Properties predicted by machine learning for real and hypothetical materials (not calculations):

Formula  Space group  Case  Method  Remark  Result
Mg2TaFe3  R-3m  (01-12) surface  ML-r²SCAN  -  electron work function 3.81 eV
monoclinic Be₂SiCN₄  Pc  H interstitial  an ML model of the study of a defect (r²SCAN, against HSE06's band edges)  further charges may be stable  defect formation energy E_f (EF at midgap, most favorable chemical potentials) 2.76 eV
a-As₄₉Sb₂₇Te₂₄  -  -  ML-r²SCAN+rVV10  a learned potential made the glass  density ρ 5.59 g/cm3
bilayer FeBr2  -  -  ML-r²SCAN+rVV10  this method failed a lab check  reversible work of separation per unit interface area 0.214 J/m2
orthorhombic SnS  Pnma  V_S migration, ion charge: -2, path: the easiest  ML-r²SCAN+rVV10 on a learned potential's paths  -  activation energy for migration 0.64 eV
N3Si2  P4/mbm  -  ML-r²SCAN+rVV10  -  bulk modulus B 205 GPa
largely disordered Al₃Sr gate electrode on amorphous ZrO₂  -  -  ML-r²SCAN  a learned potential made the glass; this method failed a lab check  effective metal work function 3.54 eV
monoclinic Ag₂In₂Te₃Se  P2  -  ML-r²SCAN  -  high-frequency dielectric constant ε∞ (r2SCAN) 9.6
Cu2WTe4  P-43m  -  ML-r²SCAN  -  estimated electronic band gap 0.81 eV
cubic Rh₂GaO₄  Fd3̄m  Ga_Rh–Rh_Ga double antisite, charge: 0  ML-r²SCAN+U  -  formation energy of a pair of neighbouring anti-site defects 0.92 eV
cubic InSb(110)/hexagonal ZrB₂(101̄1)  -  -  ML-r²SCAN+rVV10  this method failed a lab check  work of separation (WoS) 1.54 J/m2
BiCuS2  Pnma  carriers: holes  ML-HSE06 with spin-orbit coupling where it matters, averaged at 300 K, over all directions  -  average hole effective mass (HSE06) 1.32 m_0
amorphous Fe87B9P4  -  -  ML-r²SCAN  a learned potential made the glass  density ρ 7.40 g/cm3
CaMgGa3  I-4m2  -  ML-r²SCAN  -  shear modulus 41.1 GPa
tetragonal Li₃CrO₄Cl  I4̄c2  Co dopant on a Cl site, at the allowed chemical potentials that minimize its formation energy  ML-r²SCAN with HSE06 band edges  further charges may be stable  ΔHf (EF = E_VBM + Eg/2) 1.40 eV
a-SiO₂-La₂O₃-SrO (molar ratio 59.7:29.9:10.4)  -  -  ML-r²SCAN+rVV10  a learned potential made the glass  density ρ 4.67 g/cm3